At the ML-r²SCAN+rVV10 level, a dilute Cu solute in Bi (R-3m) shows a heat of solution from its element of 1.65 eV.
At the ML-DFT-r2SCAN level, Mn as a dilute alloying solute in gold (Au) shows a heat of solution from its element of -0.88 eV.
According to ML-DFT-r2SCAN, Ge as a dilute alloying solute in yttrium (Y) (#194) has a heat of solution from its element of -1.36 eV.
According to ML-DFT-r2SCAN, a dilute Zn solute in Pt (Fm-3m) has a heat of solution from its element of -1.56 eV.